crystal & space group & method & absorptive part of the interband relative permittivity at 3 eV \\
\hline
Au$_6$RuTa$_2$ & No. 12 & ML-r²SCAN & 18 \\
La$_4$MgScAl$_2$ & No. 123 & ML-r²SCAN & 11 \\
Rh$_4$Co$_4$Zr$_5$ & No. 4 & ML-r²SCAN & 21 \\
AlIr$_2$Nb & No. 123 & ML-r²SCAN & 19 \\
Al$_{16}$Y$_3$Ca$_4$ & No. 123 & ML-r²SCAN & 16 \\
RhCuTe$_4$ & No. 10 & ML-r²SCAN+rVV10 & 11 \\
Ti$_2$InPd$_2$ & No. 164 & ML-r²SCAN & 13 \\
Sr2Ga3La4Sn & P-4m2 & ML-r²SCAN & 9 \\
HfNiAuAl & F-43m & ML-r²SCAN & 14 \\
AuPtCr$_2$Al$_2$ & No. 129 & ML-r²SCAN & 15 \\
CaTaAs3 & P63/mmc & ML-r²SCAN & 12 \\
Ni$_2$SrAs$_4$ & No. 139 & ML-r²SCAN & 10 \\